A fitted model's guesses for possibly hypothetical materials (not simulated directly)

According to ML-r²SCAN+rVV10 with HSE06 band edges, P63mc CdBr2(0001) [4H polytype] on I-42d CuInSe2(110) has a valence-band offset (CdBr$_{2}$ minus CuInSe$_{2}$) of -2.4 eV.
According to ML-r²SCAN+rVV10 with HSE06 band edges, LaSeF (0001) (P6$_{3}$/mmc) on a Cu$_{2}$GeSe$_{3}$ (010) (Cc) substrate has a valence-band offset (LaSeF minus Cu$_{2}$GeSe$_{3}$) of -0.7 eV.
According to ML-r²SCAN+rVV10 with HSE06 band edges, R-3c Cr2O3(01-12) on P63mc InN(0001)A has a valence-band offset (Cr$_{2}$O$_{3}$ minus InN) of -1.3 eV.
At the ML-r²SCAN+rVV10 with HSE06 band edges level, SrZn$_{2}$As$_{2}$ (10-11) (P-3m1) on a RbErS$_{2}$ (10-11) (R-3m) substrate, fit 2 (remark: 4f levels left out) shows a valence-band offset (SrZn$_{2}$As$_{2}$ minus RbErS$_{2}$) of 2.5 eV.
According to ML-r²SCAN+rVV10 with HSE06 band edges, K$_{2}$MgH$_{4}$ (001) (I4/mmm) on a Cu$_{3}$VSe$_{4}$ (110) (P-43m) substrate has a valence-band offset (K$_{2}$MgH$_{4}$ minus Cu$_{3}$VSe$_{4}$) of -0.7 eV.
At the ML-r²SCAN+rVV10 with HSE06 band edges level, SrCl$_{2}$ (111) (Fm-3m) on a CaGa$_{4}$O$_{7}$ (20-1) (C2/c) substrate shows a valence-band offset (SrCl$_{2}$ minus CaGa$_{4}$O$_{7}$) of -0.5 eV.
According to ML-r²SCAN+rVV10 with HSE06 band edges, ZnF$_{2}$ (101) (P4$_{2}$/mnm) on a SrMg$_{2}$As$_{2}$ (0001) (P-3m1) substrate has a valence-band offset (ZnF$_{2}$ minus SrMg$_{2}$As$_{2}$) of -4.6 eV.
According to ML-r²SCAN+rVV10 with HSE06 band edges, K$_{2}$S (111) (Fm-3m) on a HfO$_{2}$ (101) (P4$_{2}$/nmc) substrate, fit 4 has a valence-band offset (K$_{2}$S minus HfO$_{2}$) of 3.4 eV.
At the ML-r²SCAN+rVV10 with HSE06 band edges level, HfO$_{2}$ (010) (Pbca) on a SrAu$_{2}$O$_{4}$ (100) (I4$_{1}$/a) substrate shows a valence-band offset (HfO$_{2}$ minus SrAu$_{2}$O$_{4}$) of -1.1 eV.
At the ML-r²SCAN+rVV10 with HSE06 band edges level, Gd$_{3}$NbO$_{7}$ (100) (Cmcm) on a Gd$_{3}$GaO$_{6}$ (110) (Cmc2$_{1}$) substrate (remark: 4f levels left out) shows a valence-band offset (Gd$_{3}$NbO$_{7}$ minus Gd$_{3}$GaO$_{6}$) of 0.2 eV.
According to ML-r²SCAN+rVV10 with HSE06 band edges, BaTe (100) (Fm-3m) on a GeF$_{2}$ (011) (P2$_{1}$2$_{1}$2$_{1}$) substrate has a valence-band offset (BaTe minus GeF$_{2}$) of 2.3 eV.
According to ML-r²SCAN+rVV10 with HSE06 band edges, Fm-3m CaSe(100) on F-43m ZrCoBi(100) has a valence-band offset (CaSe minus ZrCoBi) of -1.7 eV.